Machine-learning estimates, not calculations

Calculations on a film of Be(0001) on Mg-terminated KMgF3(001) with ML-r2SCAN+rVV10 (remark: this method failed a lab check: a work of adhesion's change between two substrates) yield a W_sep of 0.4 J m-2.

With ML-r2SCAN+rVV10, we obtain for Fddd TiSi2(001) on Fm-3m Rh(111) a W_sep of 5.5 J m-2.

Calculations on inverse perovskite Ti3AlN(110) on top of cubic CdTe(110) with ML-r2SCAN+rVV10 (remark: this method failed a lab check: work of separation) yield a W_sep of 2 J m-2.

Calculations on cubic Laves phase LuIr2(111) on top of MAX-phase Ti2GaN(10-11) with ML-r2SCAN+rVV10 yield a W_sep of 4 J m-2.

Calculations on P6/mmm TiB2(0001) on Fm-3m TiC(100) with ML-r2SCAN+rVV10 yield a W_sep of 4.8 J m-2.

With ML-r2SCAN+rVV10, we obtain for tetragonal MoB(001) on top of orthorhombic Ag3Sn(001) a W_sep of 2.1 J m-2.

With ML-r2SCAN+rVV10, we obtain for Im-3m V(100) on R-3m KNdTe2(0001) (remark: this method failed a lab check: work of separation) a W_sep of 0.4 J m-2.

Calculations on zinc-blende BN(110) on top of rhombohedral RbErS2(0001) with ML-r2SCAN+rVV10 yield a W_sep of 0.3 J m-2.